Machine-learning estimates, not calculations

ML-r2SCAN+rVV10 run on film of tetragonal YSi₂(001) on orthorhombic AuSn₄(010) finished: ideal work of separation = 1.18 J/m²
ML-r2SCAN+rVV10 run on film of half-Heusler NbFeSb(110) on spinel ZnCr₂O₄(110) finished: ideal work of separation = 2.49 J/m²
ML-r2SCAN+rVV10 run on film of tetragonal TiAl₃(001) on cubic CoSi₂(110) finished: ideal work of separation = 3.79 J/m²
ML-r2SCAN+rVV10 run on film of tetragonal Ir₃Si(101) on cubic LuPd(110) finished: ideal work of separation = 4.09 J/m²
ML-r2SCAN+rVV10 run on film of cubic ScPd₃(100) on cubic LaRu₂(100) finished: ideal work of separation = 3.36 J/m²
ML-r2SCAN+rVV10 run on P63/mmc Zr3Al3C5(0001) on Fm-3m PbSe(111) (remark: this method failed a lab check: work of separation) finished: ideal work of separation = 1.21 J/m²
ML-r2SCAN+rVV10 run on I4/m Ti4O5(101) on P63/mmc TaS2(0001) finished: ideal work of separation = 2.58 J/m²
ML-r2SCAN+rVV10 run on TiAl(101) coating on B-terminated AlB₂(0001) (remark: this method has passed no lab check, and failed one on pairs that react) finished: ideal work of separation = 4.25 J/m²
ML-r2SCAN+rVV10 run on film of hexagonal Zr₅Si₃(0001) on hexagonal Ti(0001) finished: ideal work of separation = 4.11 J/m²
ML-r2SCAN+rVV10 run on film of CrB-type TaB(010) on cubic Y₂Ti₂O₇(100) (remark: this method failed a lab check: work of separation) finished: ideal work of separation = 2.15 J/m²
ML-r2SCAN+rVV10 run on Pd(001) on PdCoO2(01−11) (delafossite structure) (remark: this method has passed no lab check, and failed one on pairs that react) finished: ideal work of separation = 2.11 J/m²
ML-r2SCAN+rVV10 run on film of rhombohedral Bi₄Se₃(0001) on rhombohedral ZnPtF₆(011̄2) (remark: this method failed a lab check: work of separation) finished: ideal work of separation = 0.58 J/m²
ML-r2SCAN+rVV10 run on Fm-3m ZrO2(111) on P-3m1 MgO2H2(0001) finished: ideal work of separation = 0.49 J/m²
ML-r2SCAN+rVV10 run on film of cubic YSe(100) on orthorhombic CsS(101) (remark: this method failed a lab check: work of separation) finished: ideal work of separation = 0.7 J/m²
ML-r2SCAN+rVV10 run on film of pyrochlore Bi₂Ir₂O₇(100) on rhombohedral IrF₃(101̄4) (remark: this method failed a lab check: work of separation) finished: ideal work of separation = 1.97 J/m²
ML-r2SCAN+rVV10 run on film of tetragonal Fe₂B(101) on hexagonal MnSb(101̄0) finished: ideal work of separation = 2.43 J/m²
ML-r2SCAN+rVV10 run on film of B2 HoRh(100) on orthorhombic Pd₃S(111) finished: ideal work of separation = 3.5 J/m²
ML-r2SCAN+rVV10 run on film of perovskite Ti₃AlC(111) on fcc Al(110) finished: ideal work of separation = 3.04 J/m²
ML-r2SCAN+rVV10 run on film of fluorite-type HgF₂(111) on cubic CuCl(111)A finished: ideal work of separation = 0.8 J/m²
ML-r2SCAN+rVV10 run on film of monoclinic TaON(111̄) on tetragonal HgCdTe₂(001) [zincblende (100)] finished: ideal work of separation = 0.37 J/m²
ML-r2SCAN+rVV10 run on P21/c HfO2(10-1) on Pmc21 AlInN2(010) [wurtzite (10-10)] finished: ideal work of separation = 2.14 J/m²
ML-r2SCAN+rVV10 run on film of orthorhombic ZrGe₂(010) on tetragonal Cu₂ZnGeS₄(001) (remark: this method failed a lab check: work of separation) finished: ideal work of separation = 1.63 J/m²
ML-r2SCAN+rVV10 run on film of hexagonal Re(101̄0) on orthorhombic Sr₂Ge(001) (remark: this method failed a lab check: work of separation) finished: ideal work of separation = 2.27 J/m²
ML-r2SCAN+rVV10 run on film of tetragonal ZrH₂(101) on cubic RbCl(100) (remark: this method failed a lab check: work of separation) finished: ideal work of separation = 0.25 J/m²
ML-r2SCAN+rVV10 run on Fm-3m Ag(111) on P4/mbm Hf3Ge2(110) finished: ideal work of separation = 2.7 J/m²
ML-r2SCAN+rVV10 run on film of MoSi2-type TaNi₂(112) on β-W(100) finished: ideal work of separation = 5.46 J/m²
ML-r2SCAN+rVV10 run on P63/mmc MgMoN2(0001) on Pm-3m CsPbF3(100) finished: ideal work of separation = 1.82 J/m²
ML-r2SCAN+rVV10 run on film of perovskite LaRhO₃(001) on rhombohedral Ba₃Nb₂O₈(011̄2) finished: ideal work of separation = 1.36 J/m²
ML-r2SCAN+rVV10 run on film of cubic AuZn(110) on tetragonal MnAl(001) finished: ideal work of separation = 2.87 J/m²
ML-r2SCAN+rVV10 run on film of cubic MgPd(110) on cubic CdTe(110) (remark: this method failed a lab check: work of separation) finished: ideal work of separation = 1.14 J/m²
ML-r2SCAN+rVV10 run on film of fluorite-type PtIn₂(111) on hexagonal Hf₂S(0001) finished: ideal work of separation = 2.91 J/m²
ML-r2SCAN+rVV10 run on film of orthorhombic YGe(010) on orthorhombic NbB(001) finished: ideal work of separation = 3.21 J/m²